{"formula": "MgMnRuO6", "sg": "P-31c", "xc": "ML-r2SCAN+U", "bulk/shear modulus ratio": 2.00}
{"formula": "Ag2CuTaS4", "sg": "P-42m", "xc": "ML-r2SCAN+rVV10 and r2SCAN", "Fröhlich coupling constant α for holes": 0.260}
{"formula": "Y2Co2Cu", "sg": "I-43d", "xc": "ML-r2SCAN meta-GGA", "11 component of the elastic stiffness tensor in Voigt notation [GPa]": 132}
{"formula": "Ba2Ag2Au", "sg": "C2/m", "xc": "ML-r2SCAN meta-GGA", "R_min at the reflectivity dip [%]": 41.5}
{"formula": "B22H36N4O12", "sg": "P-1", "xc": "ML-r2SCAN+rVV10", "VB1–VB2 splitting [eV]": 0.042}
{"formula": "HgZn3Se4", "sg": "I23", "case": "at a temperature of 300 K", "xc": "ML-r2SCAN+rVV10", "median group velocity of heat-carrying phonons [km s⁻¹]": 1.70}
{"formula": "CrI3", "sg": "R-3", "case": "(10-11) surface, from the bulk band edges", "xc": "ML-r2SCAN+rVV10", "EA [eV]": 5.15}
{"formula": "CsPuZrO6", "sg": "Imma", "xc": "ML-r2SCAN shifted to the HSE06 gap", "birefringence at a wavelength of 589 nm": 0.078}
{"formula": "K2CO3", "sg": "P21/c", "xc": "ML-r2SCAN meta-GGA", "zero-point vibrational energy [meV/atom]": 82}
{"formula": "Y5Ir2O12", "sg": "C2/m", "xc": "ML-r2SCAN meta-GGA", "refractive index": 2.68}
{"formula": "ZrPtRu2", "sg": "I4/mmm", "xc": "ML-r2SCAN meta-GGA", "Im(ε) at 633 nm": 29.9}
{"formula": "CaPt6Cu", "sg": "P4/mmm", "xc": "ML-r2SCAN meta-GGA", "ε2 at 2 eV excluding the intraband (Drude) term": 20.5}
{"formula": "BaAuScSe3", "sg": "Cmcm", "xc": "ML-r2SCAN shifted to the HSE06 gap", "long-wavelength limit of the optical refractive index n∞": 2.84}
{"formula": "Zn2In4Fe3Sn4Au17", "sg": "P2/m", "xc": "ML-r2SCAN meta-GGA", "ρ [g cm⁻³]": 12.8}
{"formula": "BaRa3S4", "sg": "Cmmm", "xc": "ML-HSE06 hybrid DFT", "refractive index": 2.06}
{"formula": "Y5Cu3Ni2", "sg": "R3", "xc": "ML-r2SCAN meta-GGA", "cohesive energy including spin-orbit coupling [eV atom⁻¹]": 4.39}
{"formula": "Y2CoAgGa", "sg": "Cm", "xc": "ML-r2SCAN meta-GGA", "solar absorptance of an opaque sample [%]": 40.9}
{"formula": "Ag4P2S7", "sg": "C2/c", "xc": "ML-r2SCAN meta-GGA", "double refraction": 0.126}
{"formula": "(001)-oriented PHC13NF9 surface", "sg": "P-1", "case": "from the bulk band edges", "xc": "ML-HSE06 hybrid DFT", "EA [eV]": 3.88}
{"formula": "K2Ba4Ni5NpO18", "sg": "P-3m1", "xc": "ML-r2SCAN+U", "estimated direct gap Eg^dir [eV]": 0.80}
{"formula": "Ce3Cr5PbS14", "sg": "C2/m", "xc": "ML-r2SCAN meta-GGA", "zero-point vibrational energy [meV/atom]": 39.5}
{"formula": "ScPdAgIn", "sg": "P-6m2", "xc": "ML-r2SCAN meta-GGA", "E [GPa]": 89}
{"formula": "Hf3Rh2Ga3", "sg": "P-62m", "xc": "ML-r2SCAN meta-GGA", "Debye temperature TD [K]": 293}
{"formula": "YMgIn", "sg": "P-62m", "xc": "ML-r2SCAN meta-GGA", "F_vib(100 K) [meV/atom]": 22.3}